# Output of a DFT surrogate for real and hypothetical materials (not simulated directly)

1. Pd(111)/LiGaO2(100) (β-NaFeO2 structure) interface: ML-r2SCAN+rVV10 with HSE06 band edges φBn 2.3 eV
2. In5S6ScSe3 (No. 185): ML-r2SCAN+rVV10 effective hole mass 1.4 m₀
3. O5TeZn2(100) surface (No. 33), from the bulk band edges: ML-HSE06 hybrid DFT ionization energy 8.0 eV
4. amorphous As3S37Sb22Te38: ML-r2SCAN+rVV10 (remark: a learned potential made the glass) formation energy per atom (E_form) 0.0 eV/atom